Calculated results with some random noise added

At the approximate HSE06 level, the As–C complex (As_Si–C_O) in quartz (silica) (#154) (remark: As_Si–C_O(-3) has rearranged away from the named sites; the host may rearrange around As_Si–C_O(-3); As_Si–C_O(-3) may not be converged; As_Si–C_O can rearrange into a lower defect) shows an Eb for As_Si (q = -1) + C_O (q = -2) -> (As_Si-C_O) (q = -3) (isolated defects minus complex) of -0.43 eV.

According to approximate HSE06, the vacancy–H complex (V_Cu–H_i) in cuprite copper(I) oxide (remark: the host may rearrange around H_i(-1)) has an Eb for n-type limit, EF = Ec (isolated defects minus complex) of 0.76 eV.

According to approximate HSE06, the Ca–Sc complex (Ca_Al–Sc_Al) in aluminum nitride has an Eb for Ca_Al (q = +1) + Sc_Al (q = 0) -> (Ca_Al-Sc_Al) (q = +1) (isolated defects minus complex) of -0.19 eV.

According to approximate HSE06, the O–O complex (O_C–O_C) in 3C-silicon carbide has an Eb for O_C (q = +2) + O_C (q = +2) -> (O_C-O_C) (q = +4) (isolated defects minus complex) of -1.79 eV.

At the approximate HSE06 level, the N–Sr complex (N_O–Sr_Hf) in baddeleyite-type hafnia shows an Eb for N_O (q = +1) + Sr_Hf (q = -2) -> (N_O-Sr_Hf) (q = -1) (isolated defects minus complex) of 1 eV.

According to approximate HSE06, C on Ga's site next to Ca on Ga's site in wurtzite GaN (P63mc) has an Eb for EF = Ev + Eg/2 (isolated defects minus complex) of 1.3 eV.

At the approximate HSE06 level, the P–P complex (P_Si–P_Si) in zinc-blende Si0.5Ge0.5 (atomically ordered alloy) (remark: P_Si–P_Si(+2) can rearrange into a lower defect; P_Si–P_Si can rearrange into a lower defect; P_Si(+1) can rearrange into a lower defect) shows an Eb for P_Si (q = +1) + P_Si (q = +1) -> (P_Si-P_Si) (q = +2) (isolated defects minus complex) of -0.07 eV.

At the approximate HSE06 level, a Sb-vacancy complex (Sb_Si–V_Si) in silicon (remark: the host may rearrange around v_Si(-2)) shows an Eb for Sb_Si (q = +1) + V_Si (q = -2) -> (Sb_Si-V_Si) (q = -1) (isolated defects minus complex) of 1.71 eV.